HfO₂–Zn₃Mn interface
functional: ML-r²SCAN
remark: a learned potential made the glass
unrelaxed work of separation: 0.91 J/m²

Al₂O₃–Ag₃Os interface
functional: ML-r²SCAN
remark: a learned potential made the glass
unrelaxed work of separation: 0.59 J/m²

HfO₂–Ni₃Mo interface, with 2 O/nm² at the interface
functional: ML-r²SCAN
remark: a learned potential made the glass
unrelaxed work of separation: 2.57 J/m²

HfSiO₄–Ta₃Bi interface
functional: ML-r²SCAN
remark: a learned potential made the glass
unrelaxed work of separation: 0.40 J/m²

HfO₂–Ru₃Os interface, with 4.5 O/nm² at the interface
functional: ML-r²SCAN
remark: a learned potential made the glass
unrelaxed work of separation: 2.14 J/m²

ZrO₂–largely disordered Zn₃Zr interface
functional: ML-r²SCAN
remark: a learned potential made the glass
unrelaxed work of separation: 2.66 J/m²

Al₂O₃–NbZr interface
functional: ML-r²SCAN
remark: a learned potential made the glass
unrelaxed work of separation: 3.42 J/m²

Os3Sn on amorphous HfO2 with 2 O/nm² between them
functional: ML-r²SCAN
remark: a learned potential made the glass
unrelaxed work of separation: 1.52 J/m²

HfO₂–crystalline NbW interface
functional: ML-r²SCAN
remark: a learned potential made the glass
unrelaxed work of separation: 3.01 J/m²

ZrO₂–Mn₃Ga interface
functional: ML-r²SCAN
remark: a learned potential made the glass
unrelaxed work of separation: 1.45 J/m²

SiO₂–Ti₃Sr interface
functional: ML-r²SCAN
remark: a learned potential made the glass
unrelaxed work of separation: 2.58 J/m²

HfO₂–Ca₃W interface
functional: ML-r²SCAN
remark: a learned potential made the glass
unrelaxed work of separation: 2.93 J/m²

ZrO₂–crystalline Mo₃PtC₄ interface
functional: ML-r²SCAN
remark: a learned potential made the glass
unrelaxed work of separation: 1.72 J/m²

Al₂O₃–La₃Ba interface
functional: ML-r²SCAN
remark: a learned potential made the glass
unrelaxed work of separation: 2.70 J/m²

HfO₂–V₃Co interface
functional: ML-r²SCAN
remark: a learned potential made the glass
unrelaxed work of separation: 3.23 J/m²

Y3Sr on amorphous HfO2
functional: ML-r²SCAN
remark: a learned potential made the glass
unrelaxed work of separation: 3.39 J/m²